Output of a DFT surrogate for known or invented materials.

Task: estimate the ML-r2SCAN, quasi-harmonic to first order result for Hf$_{6}$FeSi$_{2}$ (space group P$\bar{6}$2m).
Answer: mean linear thermal expansion at 300 K by r2SCAN 8.1 10⁻⁶/K

Q: What does ML-r2SCAN give for Ag$_{2}$AuGe$_{2}$Si$_{3}$P$_{6}$ (space group I$\bar{4}$2m) (temperature: 300)?
A: The mean lattice thermal conductivity with one isotope of each element at 300 K by the Boltzmann equation in r2SCAN is 0.73 W/(m K).

Q: What does ML-r2SCAN give for CeMgCdGe2P9 (space group P-4m2)?
A: The static permittivity is 16.1.

Q: What does ML-r2SCAN give for LaRh$_{2}$In$_{5}$ (space group P4$_{2}$/m)?
A: The bulk modulus is 87 GPa.

Q: What does ML-r2SCAN give for the (10-14) surface of NaInS2 (space group R-3m)?
A: The ionization potential is 5.65 eV.

Q: What does ML-r2SCAN give for ScPdAg$_{2}$ (space group I4/mmm)?
A: The shear modulus is 40.9 GPa.

Q: What does ML-r2SCAN give for Ca4MgIr (space group C2/c)?
A: The bulk modulus is 27.8 GPa.

Q: What does ML-r2SCAN+rVV10 give for Bi$_{2}$TeSe$_{2}$ in bilayer form (remark: this method failed a lab check)?
A: The work of separation is 0.291 J/m².

Q: What does ML-RPBE give for the (101) surface of La3Co2B2C3 (space group I4/mmm)?
A: The adsorption energy of Cl by RPBE is -2.46 eV.

Task: estimate the ML-r2SCAN result for a (102)-oriented TaTi$_{3}$C surface (space group Pnma).
Answer: surface energy 2.46 J/m²

Task: estimate the ML-r2SCAN result for a dilute La impurity in Zr (zirconium) (space group P6/mmm).
Answer: heat of solution from its element 0.67 eV

Q: What does ML-r2SCAN give for SbOI (space group P21/c)?
A: The estimated band gap is 2.43 eV.

Task: estimate the ML-r2SCAN+rVV10 result for CuAlTe$_{2}$ (copper aluminum ditelluride) (space group Pm).
Answer: static permittivity 9.6

Q: What does ML-HSE06 give for CaLa$_{3}$Sn$_{2}$O$_{9}$ (space group P4/mmm)?
A: The energy of formation is -2.70 eV per atom.

Task: estimate the ML-r2SCAN result for a (010)-oriented Y$_{3}$MgIn surface (space group Cmcm).
Answer: work function 3.23 eV

Task: estimate the ML-r2SCAN result for neutral Vac$_{Cr}$ in Hf$_{2}$Cr$_{2}$C$_{3}$ (space group C2/m) (Cr-rich growth conditions).
Answer: defect formation energy 2.77 eV

Task: estimate the ML-r2SCAN result for Ca$_{5}$Mg$_{2}$Ga$_{7}$Co$_{8}$ (space group Pbam).
Answer: shear modulus 40.2 GPa

Task: estimate the ML-r2SCAN result for Zn$_{5}$Al (space group Amm2).
Answer: plasma frequency 8.95 eV

Q: What does ML-r2SCAN give for a (211)-oriented Sc$_{3}$Ni$_{5}$B$_{2}$ surface (space group P4/mbm)?
A: The work function is 3.79 eV.

Task: estimate the ML-HSE06 + spin-orbit coupling result for Ga$_{0.4375}$In$_{0.5625}$P/Ga$_{0.6875}$Al$_{0.3125}$As, strained to GaAs (001) (remark: this method failed a lab check).
Answer: electron barrier from the first layer into the second 0.14 eV

Q: What does ML-r2SCAN with HSE06 band edges give for N$_{i}$ in Ca$_{2}$TaN$_{3}$ (space group C2/c) (remark: further charges may be stable)?
A: The transition level above valence band (0/-1) is 1.76 eV.

Q: What does ML-r2SCAN+rVV10 give for amorphous La60Si28Ba12 oxide (remark: a learned potential made the glass)?
A: The density is 5.36 g/cm³.

Task: estimate the ML-r2SCAN result for MnCo$_{2}$Si$_{14}$Ni$_{8}$ (space group R3) (remark: without LO-TO splitting).
Answer: top optical phonon 439 cm⁻¹

Task: estimate the ML-r2SCAN+rVV10 result for Fm-3m PaN(100) on P312 SrGeTeO6(0001) (remark: this method failed a lab check).
Answer: work of separation 1.55 J/m²